In0.0625Al0.125Ga0.8125As/In0.5Al0.5As0.625P0.375 grown on GaAs(110) / ML-HSE06 + spin-orbit coupling (remark: this method failed a lab check) / hole barrier from the first layer into the second 0.2 eV
In0.75Ga0.25As0.1875P0.8125/In0.0625Ga0.9375As0.875P0.125 on GaAs(001) / ML-HSE06 + spin-orbit coupling (remark: this method failed a lab check) / hole barrier from the first layer into the second -0.2 eV
In0.125Al0.1875Ga0.6875As0.5625P0.4375/GaP0.375As0.625 grown on GaSb(110) / ML-HSE06 + spin-orbit coupling (remark: this method failed a lab check) / hole barrier from the first layer into the second -0.1 eV
Zn0.375Cd0.625S0.0625Se0.9375/Al0.625Ga0.375As0.25Sb0.75 on In0.1875Al0.8125As0.1875Sb0.8125(001) / ML-HSE06 + spin-orbit coupling (remark: this method failed a lab check) / hole barrier from the first layer into the second -1.1 eV
Al0.9375Ga0.0625As0.9375Sb0.0625/ZnTe0.3125Se0.6875 grown on GaAs(001) / ML-HSE06 + spin-orbit coupling (remark: this method failed a lab check) / hole barrier from the first layer into the second 0.1 eV
Ga0.0625In0.9375P/InP grown on InP(001) / ML-HSE06 + spin-orbit coupling (remark: this method failed a lab check) / hole barrier from the first layer into the second 0.0 eV
Ge0.875Si0.125/CdSe0.5625S0.4375 grown on Ge(001) / ML-HSE06 + spin-orbit coupling (remark: this method failed a lab check) / hole barrier from the first layer into the second 1.4 eV
In0.1875Al0.0625Ga0.75N/In0.125Al0.75Ga0.125N grown on GaN(0001) / ML-HSE06 + spin-orbit coupling (remark: this method failed a lab check) / hole barrier from the first layer into the second 0.5 eV